| Crystal | Method | Remark | Work of separation [J/m²] |
|---|---|---|---|
| Tl(0001) in contact with monazite-type LaPO4(001) | ML-r²SCAN+rVV10 | this method failed a lab check | 0.41 |
| Ga(010) on YSi(010) (CrB structure) | ML-r²SCAN+rVV10 | this method failed a lab check | 1.97 |
| Co(0001) in contact with calcite-type MgCO3(10−14) | ML-r²SCAN+rVV10 | this method failed a lab check | 0.58 |
| Li(110) in contact with Ga2O3(100) (β-gallia type) | ML-r²SCAN+rVV10 | this method failed a lab check | 1.39 |